A fitted model's guesses for known or invented materials:

[ML-r²SCAN+rVV10] amorphous Ge0.55Hf0.33Sn0.12Ox (remark: a learned potential made the glass): volumetric mass density = 6.0 g/cm3